# Output of a DFT surrogate for materials that may not exist (not calculations)

We ran ML-r2SCAN+rVV10 on AgSe2Sm (R-3m, #166) (remark: 4f levels left out) and found that its predicted band gap Eg is 1.7 eV.
When PbSe2O5 (lead diselenite) (C2/c, #15) is calculated with ML-r2SCAN+rVV10, the predicted band gap Eg is 3.3 eV.